Estimates, from a fitted model

Columns: ML-estimated bulk modulus B [gigapascals]; ML-estimated Debye temperature [kelvin]
Ge2BiTeCl9 15.3 151
CoNiAgS 107 254
Mg4P2O9 (P-3c1) 110 699
Mg2SrSc2(CuO4)2 (I4/mmm) 132 535
NbSi 196 528
KAgAs2O6 54 319
Er2Zr2Se7 58 233
Al0.8Co6.32Ti0.132W0.748 205 442
RbAsS2 (R-3m) 14.2 164
Eu2Al2Si2Ag2O11 148 442
Tm6FeSe2ClO14 119 356
Ti2Mo5 217 433
Eu2TeS2 53 205
GdN3O9 32.7 274
CeTaTlF9 38.3 229
Mg2NiSi2Rh5 (P4/mbm) 185 390
K2SrW2O8 39.0 259
LiNdSi 61 355
ErSiRu2C 183 343
HgSe0.72S0.28 57 150
CaSi1.9646Ga0.0354 61 441
LaCd2.52Ge1.48 65 248
BiAl2S4 25.7 250
HoSi2Pd 124 361